Machine-learning estimates, not calculations

Q: What does ML-estimated r2SCAN+rVV10 give for Tl2PtCl6 (100) [Fm-3m] covered by TaC (100) [Fm-3m] (remark: this method failed a lab check: work of separation)?
A: The work of interfacial separation is 0.6 J m⁻².

Q: What does ML-estimated r2SCAN+rVV10 give for P21/c Ca3WO6(001) on Pmc21 AlInN2(100) [wurtzite (11-20)]?
A: The work of interfacial separation is 2.8 J m⁻².

Task: estimate the ML-estimated r2SCAN+rVV10 result for YSF (0001) [P6_3/mmc] covered by SnF4 (001) [I4/mmm].
Answer: work of interfacial separation 0.4 J m⁻²

Task: estimate the ML-estimated r2SCAN+rVV10 result for Ni2Si (001) [Pnma] covered by CoPt (100) [P4/mmm].
Answer: work of interfacial separation 4.1 J m⁻²

Q: What does ML-estimated r2SCAN+rVV10 give for Hf (10-10) [P6_3/mmc] covered by NiTe2 (0001) [P-3m1]?
A: The work of interfacial separation is 2.5 J m⁻².

Q: What does ML-estimated r2SCAN+rVV10 give for CsCl (110) [Pm-3m] covered by TaN (10-10) [P-62m] (remark: this method failed a lab check: work of separation)?
A: The work of interfacial separation is 0.9 J m⁻².

Q: What does ML-estimated r2SCAN+rVV10 give for P4/mcc NbTe4(100) on Fd-3m Ge(111) (remark: this method failed a lab check: work of separation)?
A: The work of interfacial separation is 0.9 J m⁻².

Q: What does ML-estimated r2SCAN+rVV10 give for P21/c Pd7Se2(001) on P-6m2 MoP(0001)?
A: The work of interfacial separation is 3.9 J m⁻².

Q: What does ML-estimated r2SCAN+rVV10 give for Ba2ZnSb2 (010) [Ibam] covered by ZrO2 (100) [Pca2_1]?
A: The work of interfacial separation is 0.9 J m⁻².

Task: estimate the ML-estimated r2SCAN+rVV10 result for Cu3Au (100) [Pm-3m] covered by Ta (100) [Im-3m].
Answer: work of interfacial separation 4 J m⁻²

Q: What does ML-estimated r2SCAN+rVV10 give for AgSbF6 (110) [Ia-3] covered by Au (111) [Fm-3m] (remark: this method failed a lab check: work of separation)?
A: The work of interfacial separation is 0.4 J m⁻².

Q: What does ML-estimated r2SCAN+rVV10 give for Ba2SnO4 (001) [I4/mmm] covered by BaO (100) [Fm-3m]?
A: The work of interfacial separation is 0.5 J m⁻².

Task: estimate the ML-estimated r2SCAN+rVV10 result for IrSi (101) [Pnma] covered by Nb3S4 (11-20) [P6_3/m].
Answer: work of interfacial separation 1.7 J m⁻²

Task: estimate the ML-estimated r2SCAN+rVV10 result for ScB12 (110) [Fm-3m] covered by Th (110) [Fm-3m].
Answer: work of interfacial separation 4.1 J m⁻²

Q: What does ML-estimated r2SCAN+rVV10 give for YIr2 (111) [Fd-3m] covered by TiIr3 (110) [Pm-3m]?
A: The work of interfacial separation is 4.6 J m⁻².

Q: What does ML-estimated r2SCAN+rVV10 give for Nb5Si3 (101) [I4/mcm] covered by WC (11-20) [P-6m2]?
A: The work of interfacial separation is 5.2 J m⁻².